Within ML-r2SCAN+rVV10 with HSE06 band edges, columbite CaNb$_{2}$O$_{6}$(010) with a tetragonal MgF$_{2}$(100) overlayer is found to have a conduction offset (film less substrate) of 2.1 eV.

Within ML-r2SCAN+rVV10 with HSE06 band edges, orthorhombic ScAlO$_{3}$(100) with an orthorhombic LaOS(110) overlayer, lattice match 2 is found to have a conduction offset (film less substrate) of -0.7 eV.

Within ML-r2SCAN+rVV10 with HSE06 band edges, hexagonal InN(10-10) with a cubic TiCoSb(110) overlayer is found to have a conduction offset (film less substrate) of 1.5 eV.

cubic Si(100) with a tetragonal AcOBr(001) overlayer, lattice match 2 was studied in ML-r2SCAN+rVV10 with HSE06 band edges, where its conduction offset (film less substrate) equals 1.3 eV.

orthorhombic SrCaSi(100) with a cubic GaP(110) overlayer, lattice match 2 was studied in ML-r2SCAN+rVV10 with HSE06 band edges, where its conduction offset (film less substrate) equals 0.6 eV.

Within ML-r2SCAN+rVV10 with HSE06 band edges, Fddd SrN6(011) on P-4m2 Ga2AsP(100) [zincblende (110)] is found to have a conduction offset (film less substrate) of 0.5 eV.

Within ML-r2SCAN+rVV10 with HSE06 band edges, cubic AgBr(100) with a cubic BaF$_{2}$(111) overlayer is found to have a conduction offset (film less substrate) of 3.3 eV.

Within ML-r2SCAN+rVV10 with HSE06 band edges, orthorhombic RuP$_{2}$(010) with a monoclinic La$_{2}$Si$_{2}$O$_{7}$(001) overlayer is found to have a conduction offset (film less substrate) of 3.1 eV.

cubic C(111) with a hexagonal GaN(11-20) overlayer was studied in ML-r2SCAN+rVV10 with HSE06 band edges, where its conduction offset (film less substrate) equals -2.9 eV.

Within ML-r2SCAN+rVV10 with HSE06 band edges, hexagonal ZnO(10-10) with a tetragonal Ba$_{2}$OTe(001) overlayer is found to have a conduction offset (film less substrate) of 1.2 eV.

cubic HfO$_{2}$(111) with a cubic RbH(100) overlayer was studied in ML-r2SCAN+rVV10 with HSE06 band edges, where its conduction offset (film less substrate) equals 1.0 eV.

cubic GaAs(110) with a cubic RbCaF$_{3}$(100) overlayer was studied in ML-r2SCAN+rVV10 with HSE06 band edges, where its conduction offset (film less substrate) equals 2.9 eV.

Within ML-r2SCAN+rVV10 with HSE06 band edges, rhombohedral CaGa$_{2}$As$_{2}$(10-14) with a SiC(110) [F-43m] overlayer is found to have a conduction offset (film less substrate) of -0.3 eV.

Within ML-r2SCAN+rVV10 with HSE06 band edges, P-4m2 AlInAs2(112) [zincblende (110)] on F-43m BN(110) is found to have a conduction offset (film less substrate) of -2.0 eV.

R-3m Bi2Se3(0001) on Pnma LaGaO3(100) was studied in ML-r2SCAN+rVV10 with HSE06 band edges, where its conduction offset (film less substrate) equals -3.6 eV.

Within ML-r2SCAN+rVV10 with HSE06 band edges, orthorhombic InS(010) with a tetragonal InGaSb$_{2}$(100) [zincblende (110)] overlayer is found to have a conduction offset (film less substrate) of -0.7 eV.

Within ML-r2SCAN+rVV10 with HSE06 band edges, tetragonal Ga$_{2}$AsP(100) [zincblende (110)] with a tetragonal SrS$_{2}$(001) overlayer is found to have a conduction offset (film less substrate) of 0.3 eV.

Within ML-r2SCAN+rVV10 with HSE06 band edges, cubic MgS(100) with a monoclinic AlGa$_{3}$N$_{4}$(010) [wurtzite (11-20)] overlayer is found to have a conduction offset (film less substrate) of -0.2 eV.

Within ML-r2SCAN+rVV10 with HSE06 band edges, monoclinic Y$_{2}$Si$_{2}$O$_{7}$(110) with a cubic RbHgF$_{3}$(110) overlayer is found to have a conduction offset (film less substrate) of -4.2 eV.

cubic SrTiO$_{3}$(100) with a rhombohedral Bi$_{2}$Te$_{3}$(0001) overlayer, lattice match 2 was studied in ML-r2SCAN+rVV10 with HSE06 band edges, where its conduction offset (film less substrate) equals -1.7 eV.

Within ML-r2SCAN+rVV10 with HSE06 band edges, tetragonal MgSiAs$_{2}$(101) with a tetragonal Pb$_{2}$ZrTiO$_{6}$(110) [perovskite (100)] overlayer is found to have a conduction offset (film less substrate) of -0.2 eV.

rhombohedral InSe(0001) with a trigonal ZrS$_{2}$(0001) overlayer was studied in ML-r2SCAN+rVV10 with HSE06 band edges, where its conduction offset (film less substrate) equals -0.5 eV.

Within ML-r2SCAN+rVV10 with HSE06 band edges, tetragonal CdZnTe$_{2}$(100) [zincblende (110)] with a rhombohedral BiAlO$_{3}$(11-20) overlayer is found to have a conduction offset (film less substrate) of -0.1 eV.

tetragonal InGaAs$_{2}$(001) [zincblende (100)] with a cubic SrF$_{2}$(111) overlayer was studied in ML-r2SCAN+rVV10 with HSE06 band edges, where its conduction offset (film less substrate) equals 2.7 eV.

Fm-3m PbF2(111) on I-42d CuInSe2(101) was studied in ML-r2SCAN+rVV10 with HSE06 band edges, where its conduction offset (film less substrate) equals 2.0 eV.

Within ML-r2SCAN+rVV10 with HSE06 band edges, monoclinic Bi$_{2}$In$_{4}$S$_{9}$(001) with a trigonal La$_{2}$O$_{2}$Se(0001) overlayer is found to have a conduction offset (film less substrate) of 1.4 eV.

Within ML-r2SCAN+rVV10 with HSE06 band edges, orthorhombic AlInN$_{2}$(110) [wurtzite (10-10)] with a cubic NaF(100) overlayer is found to have a conduction offset (film less substrate) of 1.8 eV.

rhombohedral Al$_{2}$O$_{3}$(01-12) with a trigonal CaCd$_{2}$P$_{2}$(10-11) overlayer was studied in ML-r2SCAN+rVV10 with HSE06 band edges, where its conduction offset (film less substrate) equals -3.0 eV.

Within ML-r2SCAN+rVV10 with HSE06 band edges, I4/mmm Sm2O2Te(101) on P-3m1 SrMg2Bi2(10-11) (remark: 4f levels left out) is found to have a conduction offset (film less substrate) of -0.1 eV.

Within ML-r2SCAN+rVV10 with HSE06 band edges, Cmc21 Rb2Se3(110) on Fd-3m Ge(110) is found to have a conduction offset (film less substrate) of -0.3 eV.

Within ML-r2SCAN+rVV10 with HSE06 band edges, β-SiB$_{3}$(110) with an orthorhombic CaTiO$_{3}$(100) overlayer is found to have a conduction offset (film less substrate) of -1.2 eV.

cubic Si(111) with an α-SnWO$_{4}$(010) overlayer was studied in ML-r2SCAN+rVV10 with HSE06 band edges, where its conduction offset (film less substrate) equals 0.0 eV.